According to ML-HSE06+SOC, In0.6875Ga0.3125As0.75P0.25/AlxGa1−xSb (x = 0.5), (001) orientation, at the in-plane lattice constant of In0.55Ga0.45As (remark: this method failed a lab check) has a hole barrier from the first layer into the second of -0.72 eV.
At the ML-GW (G0W0 from HSE06) level, LaNi5Ge2 [Immm] shows an estimated band gap of 0.19 eV.